Estimated by a model fitted to DFT

| formula | symmetry | system | functional | result |
|---|---|---|---|---|
| 4H-SiC | - | first-neighbour pair formed by a single Si atom replacing C and one Li atom in place of a host C atom | surrogate HSE06 | binding energy (positive if they attract) (between neutral defects) 1.05 eV |
| diamond | - | Mg on C's site next to interstitial K | estimated HSE06 | binding energy (positive if they attract) (between neutral defects) 5.95 eV |
| β-Ga2O3 | - | interstitial Li next to interstitial Ni | ML-HSE06 | fixed-charge binding energy for Li_i(+1) + Ni_i(+2) → Li_i–Ni_i(+3) -0.63 eV |
| crystalline InGaZnO4, with Ga and Zn ordered in rows | - | first-neighbour pair formed by the Hf_In substitutional defect and Sc occupying one In site | ML-estimated HSE06 | pair binding energy at total charge +1 0.14 eV |
| zinc-blende GaSb | F-43m | Cu_Ga-V_Ga complex | estimated HSE06 | charge-conserving binding energy for Cu_Ga(0) + v_Ga(-1) + h⁺ → Cu_Ga–v_Ga(0) 0.53 eV |
| zircon-type HfSiO4 | - | Mg on Si's site next to O on Hf's site | estimated HSE06 | binding energy (positive if they attract) (between neutral defects) 2.53 eV |
| o-HfO2 | Pca21 | Be substituting for Hf in the first coordination shell of the Sr_Hf substitutional defect | ML-predicted HSE06 | binding energy when E_F lies at the host's own trapped hole's level 0.85 eV |
| alpha-Al2O3 | R-3c | Si_Al-Si_O complex | surrogate HSE06 | Fermi-level-dependent binding energy at mid-gap 1.39 eV |
| rock-salt MgO | - | extra, interstitial F atom beside a missing Mg atom | estimated HSE06 | binding energy in the neutral charge state 2.83 eV |
| β-Si3N4 | - | Br on the N sublattice and C on the N sublattice side by side | ML-HSE06 | E_B (neutral) 1.97 eV |
| 2H-WSe2 | P63/mmc | Ta occupying one W site next to Ag occupying one W site | surrogate HSE06 | binding energy (positive if they attract) (between neutral defects) 0.59 eV |
| α-GaN | - | C_Ga-Ni_i complex | ML-HSE06 | association energy for C_Ga(+1) + Ni_i(+1) → C_Ga–Ni_i(+2) 0.75 eV |
| α-quartz SiO2 | - | zinc on the silicon site beside an arsenic atom occupying an oxygen site | estimated HSE06 | energy released by the reaction As_O(0) + Zn_Si(-1) → As_O–Zn_Si(-1) 3.55 eV |
| monoclinic ZrO2 | - | Be on Zr's site next to N on O's site | ML-HSE06 | binding energy with the Fermi level at the conduction band's bottom -0.49 eV |
| wurtzite ZnO | - | complex of an extra, interstitial Cl atom and a Mn atom at an interstitial site | surrogate HSE06 | binding energy associated with Cl_i(+1) + Mn_i(+2) → Cl_i–Mn_i(+3) -0.73 eV |
| orthorhombic Si2N2O | - | Ca_Si-P_Si pair | surrogate HSE06 | binding energy (Fermi level at the conduction band's bottom) -1.54 eV |
| rhombohedral LaAlO3 | - | Lu on Al's site next to Mg on Al's site | estimated HSE06 | binding energy for Lu_Al(0) + Mg_Al(-1) → Lu_Al–Mg_Al(-1) 0.05 eV |
| h-BN | P63/mmc | P_N substitutional defect paired with the H interstitial at nearest-neighbour distance | surrogate HSE06 | neutral-state association energy 1.18 eV |
| ZB InP | - | Nb on In's site next to a vacancy of In | estimated HSE06 | binding energy of the neutral pair 2.02 eV |
| bixbyite In2O3 | - | first-neighbour pair formed by substitutional Ca on the In site and Y occupying one In site | ML-predicted HSE06 | binding energy in the neutral charge state 0.09 eV |
| zinc-blende GaAs | F-43m | O-on-As substitution with the Li-on-Ga substitution as its nearest neighbour | ML-estimated HSE06 | binding energy associated with Li_Ga(-2) + O_As(+1) → Li_Ga–O_As(-1) 1.72 eV |
| wurtzite BeO | P63mc | B on Be's site next to Ca on Be's site | ML-predicted HSE06 | neutral complex dissociation energy 0.71 eV |
| germanium | - | first-neighbour pair formed by interstitial Ni and C occupying one Ge site | surrogate HSE06 | binding energy (positive if they attract) (C_Ge(0) + Ni_i(0) → C_Ge–Ni_i(0)) 0.21 eV |
| CuAu-I ordered InGaAs2 | P-4m2 | Na at an In site next to S on the As site, an ordered alloy | surrogate HSE06 | binding energy (positive if they attract) (Na_In(-2) + S_As(+1) → Na_In–S_As(-1)) 1.08 eV |